Estimates for ideal, clean interfaces

At the estimated r²SCAN+rVV10 level, cubic Co2FeAl(111) on hexagonal PbI2(0001) (remark: this method failed a lab check: work of separation) shows a work of separation of 1.05 J m⁻². At the estimated r²SCAN+rVV10 level, cubic V3Sb(111) on monoclinic Ni5Ge3(100) shows a work of separation of 4.33 J m⁻². At the estimated r²SCAN+rVV10 level, cubic Cu(110) on cubic HoN(100) (remark: this method failed a lab check: work of separation) shows a work of separation of 1.77 J m⁻². At the estimated r²SCAN+rVV10 level, Fm-3m Ag(100) on R-3m B13C2(0001) shows a work of separation of 2.17 J m⁻². According to estimated r²SCAN+rVV10, trigonal SiO2(01-11) on hexagonal BeO(11-20) has a work of separation of 1.45 J m⁻². At the estimated r²SCAN+rVV10 level, Pnma BiF3(100) on Fm-3m Ar(111) shows a work of separation of 0.18 J m⁻². According to estimated r²SCAN+rVV10, cubic TbHg(111) on hexagonal Ti3Al(0001) has a work of separation of 2.84 J m⁻². At the estimated r²SCAN+rVV10 level, Fm-3m Ir(110) on I-4 Zr3Te(110) shows a work of separation of 6.72 J m⁻².